Surrogate-model predictions

crystal & functional & remark & result \\
\hline
Fm-3m holmium arsenide (100) grown on I-42d magnesium germanium arsenide (100) & estimated r2SCAN+rVV10 & this method failed a lab check: work of separation & interface separation energy 0.98 J/m^2 \\
Im-3m potassium(110) grown on Pm-3m TmTl(111) & estimated r2SCAN+rVV10 & - & interface separation energy 0.88 J/m^2 \\
Pm-3m ScPd3(100) grown on P31c germanium nitride (10-10) & estimated r2SCAN+rVV10 & this method failed a lab check: work of separation & interface separation energy 2.84 J/m^2 \\
Fd-3m YPt2(110) grown on Cmcm YGe(111) & estimated r2SCAN+rVV10 & - & interface separation energy 2.67 J/m^2 \\
R-3 Mo3Te4(10-11) grown on P6/mmm SrAg5(0001) & estimated r2SCAN+rVV10 & - & interface separation energy 1.33 J/m^2 \\
P63/mmc hafnium(10-10) grown on C2/c zinc metasilicate (100) & estimated r2SCAN+rVV10 & this method failed a lab check: work of separation & interface separation energy 3.24 J/m^2 \\
Fm-3m gold(111) grown on Fd-3m bismuth iridate (111) & estimated r2SCAN+rVV10 & - & interface separation energy 1.39 J/m^2 \\
beryllium(0001) coating on rock salt-type vanadium nitride (001) & estimated r2SCAN+rVV10 & this method has passed no lab check, and failed one on pairs that react & work of interfacial separation per unit area 1.65 J/m^2 \\